| Crystal | Symmetry | Case | Theory | Result |
|---|---|---|---|---|
| La2AgAu4Al3 | P-4m2 | - | ML-r2SCAN | E_coh per atom 4.2 eV/atom |
| Zn2AgNaCl6 | #15 | - | ML-r²SCAN+rVV10 shifted to the HSE06 gap | birefringence Δn at 589 nm 0.03 |
| Sn3Ca2O8 | #12 | at 300 K | ML-r2SCAN | anharmonic phonon linewidth as a percentage of phonon frequency (weighted by heat capacity) 1.4 |
| KTlCl4 | C2/c | - | ML-r²SCAN + SOC | r2SCAN-calculated gap including spin-orbit effects 2.6 eV |
| RbTbSe2(0001)/GaP(110) junction, fit 2 | - | - | ML-r²SCAN+rVV10 | dipole-induced potential shift at the interface -2.3 eV |
| Pd2Se | #15 | - | ML-r2SCAN | reflectivity at 450 nm 52 % |
| InZn3Ca4 | #71 | - | ML-r2SCAN | Debye temperature θD 275 K |
| Cs5SbO5 | #36 | - | ML-r²SCAN + SOC | VB spin splitting 0.4 meV |